# Learned estimates of DFT results for materials that may not exist

interface of Y0.5Bi0.5InO3 with LaInO3 on a (001) BiGa0.75In0.25O3 substrate by an ML model of a dielectric-dependent hybrid+SOC (remark: this method failed a lab check) -> conduction band offset E_c(LaInO3) − E_c(Y0.5Bi0.5InO3) 0.08 eV
β-Al0.75In0.25GaO3/β-Al1.5Ga0.5O3 on β-AlIn0.5Ga0.5O3(−201) by an ML model of a dielectric-dependent hybrid+SOC (remark: this method failed a lab check) -> conduction band offset E_c(β-Al1.5Ga0.5O3) − E_c(β-Al0.75In0.25GaO3) 0.61 eV
interface of β-Al0.75In0.25GaO3 with β-(Al0.625Ga0.375)2O3 on a (−201) β-Al1.25Ga0.75O3 substrate by an ML model of a dielectric-dependent hybrid+SOC (remark: this method failed a lab check) -> conduction band offset E_c(β-Al1.25Ga0.75O3) − E_c(β-Al0.75In0.25GaO3) 0.64 eV
interface of BiAl0.75Sc0.25O3 with CaGeO3 on a (001) AgNbO3 substrate by an ML model of a dielectric-dependent hybrid+SOC (remark: this method failed a lab check) -> conduction band offset E_c(CaGeO3) − E_c(BiAl0.75Sc0.25O3) -0.37 eV